Estimates from a network trained on simulations for known or invented materials (not simulated directly).

| Formula | Symmetry | System | Functional | Tensile surface stress averaged over directions [N/m] |
|---|---|---|---|---|
| MnSbTe | P21/c | (10-1) surface | ML-r2SCAN | 0.80 |
| TaReC2 (10-10) | P63/mmc | - | ML-r2SCAN | 2.91 |
| Mg6Rh7 (10-11) | R-3m | - | ML-r2SCAN | 1.35 |
| CrVF7 (101) | Imma | - | ML-r2SCAN+U | 0.07 |
| Zr3N2 (10-14) | R-3m | - | ML-r2SCAN | 2.73 |
| NbInNi2Ir (01-11) | P-3m1 | - | ML-r2SCAN | 2.86 |
| La5Pd2Sb4 (100) | Pbam | - | ML-r2SCAN | 0.50 |
| Y3Hf6FeCo3Si5 (110) | F-43m | - | ML-r2SCAN | 1.66 |
| Ba6Al5N (10-14) | R-3c | - | ML-r2SCAN | 0.48 |
| Sr2SiS4 (100) | Pnma | - | ML-r2SCAN | 0.00 |
| Mg25Cu4Sn6Pd5 | Pbam | (010) surface | ML-r2SCAN | 0.39 |
| TaGaN (103) | P4/nmm | - | ML-r2SCAN | 2.06 |
| B2Pt (11-20) | P6/mmm | - | ML-r2SCAN | 2.08 |
| FeW2S4 | C2/c | (10-1) surface | ML-r2SCAN | 0.90 |
| Mg2Nb2O7 | R3m | (01-15) surface | ML-r2SCAN | 0.78 |
| La3BCBr3 | P21/m | (100) surface | ML-r2SCAN | 0.13 |
| SrMn2O6 (10-11) | P-31m | - | ML-r2SCAN | 0.52 |
| La3NiGaS7 | P63 | (10-10) surface | ML-r2SCAN | 0.54 |
| IrNi | Cmcm | (110) surface | ML-r2SCAN | 1.76 |
| Ba2WO4 | C2/c | (110) surface | ML-r2SCAN+U | 0.25 |
| Nb5Al3 (101) | I4/mcm | - | ML-r2SCAN | 1.75 |
| CoIrS4 | P2/m | (100) surface | ML-r2SCAN+rVV10 | 1.11 |
| Ru2FeAl2 (015) | Immm | - | ML-r2SCAN | 2.64 |
| HfNb3 (111) | Fm-3m | - | ML-r2SCAN | 1.67 |
| CoFeO3 (11-20) | P63cm | - | ML-r2SCAN | 1.63 |
| Mo3Sb4 (010) | C2/m | - | ML-r2SCAN | 1.48 |
| eta-W4Ni2C (110) | - | - | ML-r2SCAN | 2.91 |
| CeTaO4 (010) | C2/c | - | ML-r2SCAN | 0.94 |
| Al4HfO8 (001) | C2/m | - | ML-r2SCAN | 2.34 |
| Zr3C2Si (10-13) | P-3m1 | - | ML-r2SCAN | 1.44 |
| ScPd2P3 (0001) | P6/mmm | - | ML-r2SCAN | 0.98 |
| Nb5ZrAs4 (20-1) | C2/m | - | ML-r2SCAN | 1.50 |